At the ML-HSE06 level, the Ba_Cr defect in orthorhombic barium chromate(VI) (Cmcm) (remark: further charges may be stable) shows a (1-/0) defect level above the top of the valence band of 2.63 eV.

At the ML-r2SCAN with HSE06 band edges level, the Na_K defect in tetragonal K2MgH4 (I4/mmm) (remark: further charges may be stable) shows a (1-/0) defect level above the top of the valence band of 4.62 eV.